| Compound | Functional | Remark | Formation energy [eV/atom] |
|---|---|---|---|
| a-TaZrP (atomic ratio Ta:Zr:P = 51:20:29) | ML-r2SCAN | a learned potential made the glass | -0.6 |
| amorphous P4Se60S36 | ML-r2SCAN+rVV10 | a learned potential made the glass | 0.1 |
| amorphous La71W23H6 at 2.413 g/cm³ | ML-r2SCAN+rVV10 | a learned potential made the glass | 0.3 |
| amorphous Sr59Si41 oxynitride with 55% N | ML-r2SCAN+rVV10 | a learned potential made the glass | -2.1 |
| amorphous Fe84Ti10P6 | ML-r2SCAN | a learned potential made the glass | 0.0 |
| amorphous Si89Ge11 oxynitride with 40% N | ML-r2SCAN+rVV10 | a learned potential made the glass | -2.0 |
| amorphous Ti86Cu14 at 2.442 g/cm³ | ML-r2SCAN+rVV10 | a learned potential made the glass | 0.2 |
| melt-quenched amorphous InGaSeS (atomic ratio In:Ga:Se:S = 17:15:6:62) | ML-r2SCAN+rVV10 | a learned potential made the glass | -0.5 |
| amorphous N82Y18 oxide | ML-r2SCAN+rVV10 | a learned potential made the glass | -1.6 |
| amorphous Al57Si16Ba15Hf12 oxynitride with 48% N | ML-r2SCAN+rVV10 | a learned potential made the glass | -2.3 |
| amorphous Co70Si18Li12 oxide | ML-r2SCAN+rVV10 | a learned potential made the glass | -2.0 |
| a-FeCoB (atomic ratio Fe:Co:B = 74:13:13) | ML-r2SCAN | a learned potential made the glass | 0.1 |